# Predictions of a model fitted to DFT (not first-principles results)

| Formula | Functional | Remark | Predicted Tauc gap energy E<sub>T</sub> [eV] |
|---|---|---|---|
| amorphous Hf70La30 oxynitride with 44% N | ML-r2SCAN with HSE06's shift | a learned potential made the glass; this method failed a lab check | 3.3 |
| a-P<sub>0.56</sub>Si<sub>0.44</sub>O<sub>2.28</sub> | ML-r2SCAN with HSE06's shift | a learned potential made the glass; this method failed a lab check | 7.6 |
| a-La<sub>0.86</sub>Si<sub>0.14</sub>O<sub>1.57</sub> | ML-r2SCAN with HSE06's shift | a learned potential made the glass; this method failed a lab check | 5.1 |
| amorphous Al83Si17 oxide | ML-r2SCAN with HSE06's shift | a learned potential made the glass; this method failed a lab check | 5.8 |
| a-Ca<sub>0.76</sub>B<sub>0.24</sub>O<sub>1.12</sub> | ML-r2SCAN with HSE06's shift | a learned potential made the glass; this method failed a lab check | 5.2 |
| a-Al<sub>0.39</sub>Mg<sub>0.34</sub>Hf<sub>0.27</sub>O<sub>1.47</sub> | ML-r2SCAN with HSE06's shift | a learned potential made the glass; this method failed a lab check | 5.7 |
| a-Ca<sub>0.73</sub>Ta<sub>0.27</sub>O<sub>1.41</sub> | ML-r2SCAN with HSE06's shift | a learned potential made the glass; this method failed a lab check | 5.1 |
| amorphous Hf52Sc48 oxynitride with 45% N | ML-r2SCAN with HSE06's shift | a learned potential made the glass; this method failed a lab check | 3.3 |